Estimated by a model fitted to DFT

formula  theory  remark  work of separation [J/m²]
P63/mmc Sr(10-10) on Pnnm CaBr2(100)  ML-estimated r2SCAN+rVV10  this method failed a lab check: work of separation  0.4
monoclinic ZrTe3(001) on top of orthorhombic MoO3(100)  ML-estimated r2SCAN+rVV10  this method failed a lab check: work of separation  0.3
rhombohedral Ni3S2(01-12) on top of orthorhombic Sr3As4(010)  ML-estimated r2SCAN+rVV10  this method failed a lab check: work of separation  1.7
rhombohedral Sr2NI(10-14) on top of orthorhombic CsO(011)  ML-estimated r2SCAN+rVV10  -  0.2
WC-type ZrTe(11-20) on top of rutile IrO2(110)  ML-estimated r2SCAN+rVV10  -  3.7
BN(0001) (layered boron nitride type)/Ir(001) interface  ML-estimated r2SCAN+rVV10  this method failed its lab check  0.6
fluorite-type PtIn2(110) on top of orthorhombic LaCrO3(100)  ML-estimated r2SCAN+rVV10  this method failed a lab check: work of separation  1.2
Pm-3m ScAl3(111) on P63/mmc RhTe(10-10)  ML-estimated r2SCAN+rVV10  -  1.7
P63/mmc Ho(10-10) on Fm-3m LiCl(100)  ML-estimated r2SCAN+rVV10  this method failed a lab check: work of separation  0.5
bcc Li(110) on top of zinc-blende AlSb(110)  ML-estimated r2SCAN+rVV10  this method failed a lab check: work of separation  1.3
monoclinic TiO(001) on top of orthorhombic ScGe(010)  ML-estimated r2SCAN+rVV10  -  1.6
C(0001) (graphite type)/Ni(111) interface  ML-estimated r2SCAN+rVV10  this method failed its lab check  0.4
C2/m CuAl(001) on Fd-3m Ti2C(100)  ML-estimated r2SCAN+rVV10  -  3
orthorhombic CaZrO3(100) on top of cubic Rb2Se(110)  ML-estimated r2SCAN+rVV10  -  0.9
perovskite KMgH3(110) on top of orthorhombic ScAlN2(110) [wurtzite (10-10)]  ML-estimated r2SCAN+rVV10  -  1.1
orthorhombic YCuS2(100) on top of emplectite BiCuS2(001)  ML-estimated r2SCAN+rVV10  -  0.9
orthorhombic YGe(010) on top of CsCl-type NdZn(100)  ML-estimated r2SCAN+rVV10  -  2.3
Pm-3m VTc(111) on I-42d CdSnAs2(110)  ML-estimated r2SCAN+rVV10  this method failed a lab check: work of separation  3.1
WC-type ZrTe(11-20) on top of orthorhombic LaAsTe(001)  ML-estimated r2SCAN+rVV10  this method failed a lab check: work of separation  0.9
RuAl(110) on O-ended PdCoO2(0001) (delafossite structure)  ML-estimated r2SCAN+rVV10  this method has passed no lab check, and failed one on pairs that react  3.7
molybdenum disilicide-structured WSi2(101)/Pt(111) interface  ML-estimated r2SCAN+rVV10  this method has passed no lab check, and failed one on pairs that react  4.5
Pnma Ca2Ge(001) on R-3m KLaO2(10-14)  ML-estimated r2SCAN+rVV10  -  0.7
rock salt-structured LiCl(110)/Sb(0001) interface  ML-estimated r2SCAN+rVV10  this method failed a lab check: a work of adhesion's change between two substrates  0.2
P4/mmm Ba2Nb5O9(001) on Im-3m Cr(100)  ML-estimated r2SCAN+rVV10  -  3
Pnma TiB(210) on P6/mmm SrAg5(10-10)  ML-estimated r2SCAN+rVV10  -  2.1
cubic LuMg(110) on top of rhombohedral Sb2Te3(0001)  ML-estimated r2SCAN+rVV10  this method failed a lab check: work of separation  1.8
rhombohedral NaErS2(10-11) on top of InSe(0001) (P63/mmc)  ML-estimated r2SCAN+rVV10  -  0.3
orthorhombic PtO2(010) on top of zinc-blende AlSb(110)  ML-estimated r2SCAN+rVV10  -  3.7
P-3m1 CaZn2P2(0001) on P-3m1 SrMg2Sb2(0001)  ML-estimated r2SCAN+rVV10  -  0.9
cubic antiperovskite Ca3PN(100) on top of cubic BaF2(110)  ML-estimated r2SCAN+rVV10  -  0.9
P63/mcm Hf5Si3(0001) on P-6m2 WC(11-20)  ML-estimated r2SCAN+rVV10  -  4.2
I4/mmm In(001) on Fd-3m YRh2(100)  ML-estimated r2SCAN+rVV10  -  2.7